ML estimates for materials that may not exist:

V2Cr2Cs3KCl12(001) surface (C2, No. 5)
functional: ML-r2SCAN
ionisation energy: 3.6 eV

KZnBPtF10 (R-3), (01-12) surface
functional: ML-r2SCAN
ionisation energy: 8.6 eV

Cs2RbBi2SbV2O12(010) surface (C2/c, No. 15)
functional: ML-PBEsol
ionisation energy: 5.0 eV

SnK2S2(010) surface (Immm, No. 71)
functional: ML-r2SCAN
ionisation energy: 3.9 eV

ReWCaKO8(100) surface (P2/c, No. 13)
functional: ML-r2SCAN
ionisation energy: 6.1 eV

KSc6Zr2N9 (Cmmm), (110) surface
functional: ML-r2SCAN
ionisation energy: 3.2 eV

Ca2B8O15(110) surface (Pm-3n, No. 223)
functional: ML-r2SCAN
ionisation energy: 7.2 eV

CdLi2GeO4(001) surface (I-42m, No. 121)
functional: ML-r2SCAN
ionisation energy: 5.7 eV

AlLa3Te6(012) surface (P21212, No. 18)
functional: ML-r²SCAN+rVV10
ionisation energy: 4.9 eV

SrP6N12H4(110) surface (Cmce, No. 64)
functional: ML-r2SCAN
ionisation energy: 5.7 eV

OsSbTe (P21/c), (100) surface
functional: ML-r²SCAN+rVV10
ionisation energy: 5.0 eV

Zn2Ba4O7(001) surface (P21/c, No. 14)
functional: ML-r²SCAN+rVV10
ionisation energy: 3.5 eV

Nd2MgNi2O6(110) surface (C2/m, No. 12)
functional: ML-r2SCAN
remark: 4f levels left out
ionisation energy: 4.2 eV

CaBSe2(SeH) (P21/c), (011) surface
functional: ML-r2SCAN
ionisation energy: 5.7 eV

InNaRb2I4(001) surface (P2/m, No. 10)
functional: ML-r²SCAN+rVV10
ionisation energy: 4.8 eV

InAlI3 (P21/c), (110) surface
functional: ML-r2SCAN
ionisation energy: 5.8 eV

AlTi3N5 (P-1), (100) surface
functional: ML-r2SCAN
ionisation energy: 5.3 eV

LiBaSnTaO6 (P21/c), (100) surface
functional: ML-r2SCAN
ionisation energy: 5.4 eV

Ga2MgSiP4(102) surface (I-42m, No. 121)
functional: ML-r²SCAN+rVV10
ionisation energy: 5.6 eV

Bi3Sn2Cu2Sc3Se14(011) surface (P21, No. 4)
functional: ML-r2SCAN
ionisation energy: 5.3 eV

Rh4CdMg3F16(100) surface (Cmm2, No. 35)
functional: ML-r²SCAN+U
ionisation energy: 6.2 eV

HoNaO2(10-14) surface (R-3m, No. 166)
functional: ML-r2SCAN
remark: 4f levels left out
ionisation energy: 4.6 eV

MgBaO2(010) surface (Fmmm, No. 69)
functional: ML-r2SCAN
ionisation energy: 3.8 eV

Y2HgO4(10-10) surface (P-3m1, No. 164)
functional: ML-r2SCAN
ionisation energy: 5.8 eV

MnSrF6(01-12) surface (R-3, No. 148)
functional: ML-r²SCAN+U
ionisation energy: 9.5 eV

C12H14O6(001) surface (P21/c, No. 14)
functional: ML-r2SCAN
ionisation energy: 5.7 eV

Ba3Rh2O9 (R-3c), (10-17) surface
functional: ML-r2SCAN
ionisation energy: 5.5 eV

Sn3MnGe8Te12(20-1) surface (Cm, No. 8)
functional: ML-r²SCAN+rVV10
ionisation energy: 4.5 eV

Y2SeTe2(11-20) surface (P63mc, No. 186)
functional: ML-r²SCAN+rVV10
ionisation energy: 5.2 eV

ZrOS(01-12) surface (R-3m, No. 166)
functional: ML-r²SCAN+rVV10
ionisation energy: 6.6 eV

NaAsF6(210) surface (Fm-3m, No. 225)
functional: ML-r2SCAN
ionisation energy: 9.9 eV

CaFeSn(PO4)3 (R3c), (11-20) surface
functional: ML-r²SCAN+U
ionisation energy: 7.9 eV